# Surrogate-model predictions for known or invented materials (not calculations)

With ML-HSE06, we obtain for a Se-on-Fr antisite defect (SeFr) in orthorhombic Fr$_2$Pd$_3$Se$_4$ (Fmmm, orthorhombic) (remark: further charges may be stable) a (0/-1) charge transition level above the VBM of 0.8 eV. Calculations on BeAl2Ge2As4 (P21/c) with ML-r2SCAN+rVV10 yield an estimated bandgap of 0.6 eV. With ML-r2SCAN+rVV10, we obtain for orthorhombic CsAs$_2$O$_8$ (Cmmm, orthorhombic) an estimated bandgap of 0.0 eV. Calculations on tetragonal Ba$_2$PtAu$_4$Ge$_3$ (P-4m2, tetragonal) with ML-r2SCAN yield a modulus of rigidity (G) of 21 GPa. Calculations on an AlP$_{0.75}$Sb$_{0.25}$/Al$_{0.8125}$Ga$_{0.1875}$As heterostructure (substrate: Ge(110)) with ML-HSE06 + spin-orbit coupling (remark: this method failed a lab check) yield a valence-band offset (first layer minus the second layer) of 0.1 eV. Calculations on melt-quenched amorphous Y$_{0.54}$Si$_{0.46}$O$_{0.99}$N$_{0.49}$ with ML-r2SCAN (remark: a learned potential made the glass) yield a static dielectric constant of 14. With ML-r2SCAN+rVV10, we obtain for ML WSe$_2$ supported on TiS$_2$ a W$_{ad}$ (unrelaxed) of 0.3 J/m^2. Calculations on tetragonal Fe$_2$PaVO$_8$ (I-4m2, tetragonal) with ML-HSE06 yield an optical permittivity ε$_{opt}$ of 5.5. With ML-r2SCAN, we obtain for tetragonal Ba$_3$SrBr$_4$F$_4$ (P4mm, tetragonal) an estimated bandgap of 5.4 eV. Calculations on ML HfS$_2$ supported on IrTe$_2$ with ML-r2SCAN+rVV10 with HSE06 band edges (remark: this method failed a lab check) yield an electron barrier height of 0.3 eV. Calculations on cubic NaBr(100) grown on NaTbSe$_2$(10-14) [R-3m], lattice match 2 with ML-r2SCAN+rVV10 (remark: this method failed a lab check) yield an interfacial work of separation of 0.5 J/m^2. With ML-HSE06, we obtain for a F self-interstitial (F$_\text{i}$) in fluorite-type radium difluoride (remark: further charges may be stable) a (0/-1) charge transition level above the VBM of 1.6 eV.